Estimates from a network trained on simulations for real and hypothetical materials.

Y4GaBSbO2 [C2/m]; ML-r2SCAN+rVV10; predicted E_gap 0.0 eV
Cs12Cu5V6O24 [C2/m, No. 12]; ML-r2SCAN+U; hole mass 25 m_0
amorphous Ta37Al37Hf26 oxide; ML-DFT (r2SCAN) (remark: a learned potential made the glass); static dielectric constant 15
Zr2FeSbO7 [Imma]; ML-r2SCAN+U; bulk elastic modulus 184 GPa
Sr2U3Mo3O20 [I4_1/a, No. 88]; ML-DFT (r2SCAN) (remark: without LO-TO splitting); highest phonon wavenumber at q = 0 (without LO–TO splitting) 963 1/cm
Cd2TiPbSi2O10 [C2, No. 5]; ML-hybrid DFT (HSE06); predicted E_gap 3.3 eV
ferroelectric orthorhombic HfO2 (110) with a tetragonal Ti2N (111) overlayer, lattice match 2; ML-r2SCAN+rVV10 (remark: this method failed a lab check); work per unit area to separate the interface into two free surfaces 2.6 J m⁻²
β-(In0.25Ga0.75)2O3/β-Al0.75In0.5Ga0.75O3 heterostructure on a (−201) β-Al0.25Ga1.75O3 substrate; an ML model of a dielectric-dependent hybrid + SOC (remark: this method failed a lab check); conduction band offset E_c(second layer) − E_c(first layer) 0.4 eV